Estimates, from a fitted model

# ML-estimated polycrystalline bulk modulus [GPa]
Cu2Be4Mg2GeS10 | 82
Sn0.297Cr1.683Se3 | 60
AgMg2SrF7 | 75
orthorhombic Pr0.79Gd0.21CoO2.968 [Pnma, No. 62] | 177
I0.8K0.2 | 9.3
cubic PGe2 [Fm-3m, No. 225] | 62
Ni2Mo3C0.75N0.25 | 327
Se0.99Te0.01 | 14.5
Ti0.7W0.3B2 | 274
SnHf2 | 124
rhombohedral V2Ta2BaS11 [R-3m, No. 166] | 37.4
K0.41Na1.59MgC2O6 | 63
Re0.2V0.8Sb | 105
cubic Mn3As [Fm-3m, No. 225] | 82
BaBiTeBrO4 | 39.7
Ca0.1152Mg1.8048Ge1.04O4 | 128
LaSmO3 | 136
Tl0.05Zn0.95 | 73
K30S2O21 | 31.6
VHO2 | 131
Ga4SiC4 | 155
Sb4H4NClO6 | 29.9
AgBTe2 | 55
BaEr2Al2O7 | 163
NiMoN2 | 247
CaNbO3 [Imma] | 167
TiP2 | 151
TlAsF4 | 16.0
cubic TlMg2Sc [Fm-3m, No. 225] | 55
Sb5S8 | 26.8
Mg1.6Ni0.4BO4 | 138
La2C2.8724Rh0.0586 [I-43d] | 90